# Machine-learning estimates for materials that may not exist (not calculations)

ML-r²SCAN run on BiLi₂Cs₄Sb₇ in Cc, no. 9 finished: formation enthalpy = -0.5 eV atom⁻¹